These calculated values have been blurred a little, so none is exact

formula; space group; case; method; remark; transition level ε(+/0) measured from the VBM [eV]
monoclinic hafnium oxide; P2_1/c, #14; (S_O + Nb_Hf) complex; approximate HSE06; a level of Nb_Hf–S_O may be missing; 3.9